ordered K$_{0.8}$Rb$_{0.2}$Br (space group Immm)
functional: ML-r2SCAN shifted to the HSE06 gap + spin-orbit coupling
onset of direct absorption at 10 per μm: 6.31 eV

Al$_4$BaTe$_7$ (space group Pmn2$_1$)
functional: ML-r2SCAN+rVV10
bulk over shear modulus: 1.94

TiZrMnRu (space group P4mm)
functional: ML-r²SCAN
elastic constant (C33): 219 GPa

Mg5Ag2In (space group I4/mcm)
functional: ML-r²SCAN
permittivity at 633 nm (ε2): 15.6